Estimates, from a fitted model

ML-estimated thermal conductivity [W/(m K)]
Cd<sub>0.8</sub>Ni<sub>0.2</sub>S (#216): 2.36
MnPtO2: 71
NaAg<sub>5</sub>S<sub>3</sub>: 0.305
InGeSe3: 1.47
Ge<sub>0.85</sub>Sn<sub>0.15</sub>: 5.2
Ba<sub>0.59</sub>Sr<sub>0.41</sub>SnO<sub>3</sub>: 3.71
GdBi2FO4: 1.57
KPrTeBrCl: 0.73